Machine-learning estimates, not calculations

We ran ML-estimated r2SCAN+rVV10 on the fcc Cu(100)/orthorhombic Cs₂Se₃(010) interface (remark: this method failed a lab check: work of separation) and found that its work of interfacial separation is 1.1 J m⁻².
When the Al(001)/Si-terminated La₂SiO₅(010) interface is calculated with ML-estimated r2SCAN+rVV10 (remark: this method failed a lab check: a work of adhesion's change between two substrates), the work of separation (WoS) is 1 J m⁻².
We ran ML-estimated r2SCAN+rVV10 on the trigonal Sc₂C(0001)/antiperovskite Ti₃AlN(100) interface and found that its work of interfacial separation is 2.5 J m⁻².
We ran ML-estimated r2SCAN+rVV10 on the WC-type MoP(101̄0)/cubic ZrN(100) interface and found that its work of interfacial separation is 3 J m⁻².
We ran ML-estimated r2SCAN+rVV10 on the cubic ScPt(110)/hexagonal Co(101̄0) interface and found that its work of interfacial separation is 3.3 J m⁻².
When the hcp Lu(0001)/cubic InSb(111)A interface is calculated with ML-estimated r2SCAN+rVV10 (remark: this method failed a lab check: work of separation), the work of interfacial separation is 2.2 J m⁻².
When P63/mmc NbSe2(0001) on Pnnm OsAs2(010) is calculated with ML-estimated r2SCAN+rVV10 (remark: this method failed a lab check: work of separation), the work of interfacial separation is 0.7 J m⁻².
When the Ni(111)/Zr-terminated ZrB₂(0001) interface is calculated with ML-estimated r2SCAN+rVV10 (remark: this method has passed no lab check, and failed one on pairs that react), the work of separation (WoS) is 5.1 J m⁻².
We ran ML-estimated r2SCAN+rVV10 on the cubic GeTe(100)/hexagonal AlN(101̄0) interface and found that its work of interfacial separation is 1.1 J m⁻².
When the orthorhombic PbCl₂(100)/orthorhombic KO(010) interface is calculated with ML-estimated r2SCAN+rVV10, the work of interfacial separation is 0.3 J m⁻².
We ran ML-estimated r2SCAN+rVV10 on the orthorhombic TiGe₂(001)/monoclinic In₂Ge₂O₇(010) interface (remark: this method failed a lab check: work of separation) and found that its work of interfacial separation is 2 J m⁻².
We ran ML-estimated r2SCAN+rVV10 on the hexagonal TaSi₂(0001)/hexagonal MoS₂(0001) interface (remark: this method failed a lab check: work of separation) and found that its work of interfacial separation is 0.7 J m⁻².
When the cubic ZrRh₃(110)/fcc Au(110) interface is calculated with ML-estimated r2SCAN+rVV10, the work of interfacial separation is 4.2 J m⁻².
We ran ML-estimated r2SCAN+rVV10 on Pm-3m TbMg(100) on Imm2 Cu2GeTe3(101) and found that its work of interfacial separation is 2.5 J m⁻².
When the Sr(111)/Sn-terminated Ti₂SnC(0001) interface is calculated with ML-estimated r2SCAN+rVV10 (remark: this method has passed no lab check, and failed one on pairs that react), the work of separation (WoS) is 2 J m⁻².
When the Cd(0001)/BaWO₄(101) interface is calculated with ML-estimated r2SCAN+rVV10 (remark: this method failed a lab check: a work of adhesion's change between two substrates), the work of separation (WoS) is 0.4 J m⁻².
We ran ML-estimated r2SCAN+rVV10 on the tetragonal CoPt(001)/rhombohedral BaSiF₆(101̄0) interface (remark: this method failed a lab check: work of separation) and found that its work of interfacial separation is 0.3 J m⁻².
We ran ML-estimated r2SCAN+rVV10 on the rock-salt ThSe(100)/hexagonal YB₂(112̄0) interface and found that its work of interfacial separation is 1.9 J m⁻².
When the cubic FeSi(110)/perovskite GdGaO₃(100) interface is calculated with ML-estimated r2SCAN+rVV10, the work of interfacial separation is 1.4 J m⁻².
When the fcc Pd(111)/cubic Ca(110) interface is calculated with ML-estimated r2SCAN+rVV10, the work of interfacial separation is 3.3 J m⁻².
We ran ML-estimated r2SCAN+rVV10 on the tetragonal MgH₂(100)/cubic NaF(100) interface and found that its work of interfacial separation is 0.2 J m⁻².
We ran ML-estimated r2SCAN+rVV10 on the monoclinic Pt₆Si₅(001)/fcc Rh(111) interface and found that its work of interfacial separation is 4.7 J m⁻².
When I4/mmm K2MgH4(001) on P4/nmm LaOF(100) is calculated with ML-estimated r2SCAN+rVV10, the work of interfacial separation is 0.8 J m⁻².
When I4/m Nb4N5(100) on P63/mmc Zr3Al3C5(0001) is calculated with ML-estimated r2SCAN+rVV10, the work of interfacial separation is 2.2 J m⁻².
When P63/mmc MnBi(10-10) on F-43m LiAlSi(110) is calculated with ML-estimated r2SCAN+rVV10 (remark: this method failed a lab check: work of separation), the work of interfacial separation is 1.4 J m⁻².
When the hexagonal Nb₄AlC₃(0001)/cubic LaZn(110) interface is calculated with ML-estimated r2SCAN+rVV10, the work of interfacial separation is 2.9 J m⁻².
We ran ML-estimated r2SCAN+rVV10 on the AlB2-type YSi₂(101̄1)/rhombohedral LiNbO₃(112̄0) interface (remark: this method failed a lab check: work of separation) and found that its work of interfacial separation is 1.1 J m⁻².
When the hexagonal YGa₂(0001)/cubic V₃Si(111) interface is calculated with ML-estimated r2SCAN+rVV10, the work of interfacial separation is 3.2 J m⁻².
When Pm-3n V3Ge(100) on Pm-3m Ni3Ge(100) is calculated with ML-estimated r2SCAN+rVV10, the work of interfacial separation is 4.9 J m⁻².
When the hexagonal Hf₂S(101̄0)/cubic TiW(100) [bcc (100)] interface is calculated with ML-estimated r2SCAN+rVV10, the work of interfacial separation is 2.8 J m⁻².
We ran ML-estimated r2SCAN+rVV10 on the hexagonal Ru(0001)/rhombohedral Ti₅Al₂C₃(0001) interface and found that its work of interfacial separation is 5.5 J m⁻².
When R-3m Bi4Se3(0001) on P63mc ZnS(0001)A [4H polytype] is calculated with ML-estimated r2SCAN+rVV10 (remark: this method failed a lab check: work of separation), the work of interfacial separation is 0.8 J m⁻².